Approximate values from a learned model for possibly hypothetical materials (not simulated directly).

ML-r²SCAN run on ZrV2Cr2MoC12 (P63/mmc, #194) finished: free-carrier plasma frequency = 2.04 eV
ML-r²SCAN run on a-SiO2/a-HfO2 heterostructure with a ternary oxide interlayer of 50 cation% Lu and 50 cation% Yb (remark: a learned potential made the glass; this method failed a lab check; the HfO2 is largely crystalline) finished: threshold voltage shift ΔVth = -0.262 V
ML-RPBE run on Pd2GeAsSe2 (001) surface (P21, #4) finished: adsorption energy of atomic sulfur at the GGA-RPBE level = 0.52 eV
ML-r²SCAN run on Nb4W3 (110) surface (I4/mmm, #139) finished: electron work function = 4.63 eV
ML-r²SCAN run on Y8BiSc7O24 (P-1, #2) finished: bulk modulus B = 170 GPa
ML-r2SCAN+rVV10 run on P63/mmc V2AlC (10-10)/Pbca PdS2 (001) (remark: this method failed a lab check) finished: work of separation per unit area = 1.18 J m-2
ML-r2SCAN and HSE06 run on Li4TiSiNi6O12 (P-1, #2) finished: ε∞ = 4.19
ML-r2SCAN+rVV10 with HSE06 band edges run on P-3m1 ZrS2 (0001)/P63mc ZnS (0001)A [4H polytype] junction finished: valence-band edge of the film above that of the substrate = 0.68 eV
ML-HSE06+D3 run on CaZnS2 (Pna21, #33) finished: predicted VBM–CBM gap = 3.92 eV
ML-r²SCAN run on CaRu3B2 (P6/mmm) finished: intrinsic resistivity at 300 K = 31.4 micro-ohm cm
ML-r2SCAN+rVV10 with HSE06 band edges run on Pmmn Cu3Al(100) on C2/c NiGa4O7(100) (remark: this method failed a lab check) finished: electron Schottky barrier = 1.03 eV
ML-r²SCAN run on BiCd(BF4)F6 (P21/c, #14) finished: ε∞ = 2.27